compound & symmetry & system & method & migration energy ΔE$_m$ [eV] \\
\hline
HgS & P3221 & Hg migration by the vacancy mechanism, charge: 2, path: the easiest & ML-HSE06 on a learned potential's paths & 0.65 \\